{"formula": "intermetallic La8RuRhPt2", "sg": "P2/m", "xc": "ML-r²SCAN", "elastic modulus c33 [GPa]": 65}